Estimated by a model fitted to DFT

| Crystal | Theory | Remark | Work of separation [J/m²] |
|---|---|---|---|
| Cmc21 MoP2(111) on I4/mmm MoSi2(110) | ML-estimated r2SCAN+rVV10 | - | 2.97 |
| P-3m1 Sc2C(0001) on Cm AlGa3N4(010) [wurtzite (11-20)] | ML-estimated r2SCAN+rVV10 | this method failed a lab check: work of separation | 3.08 |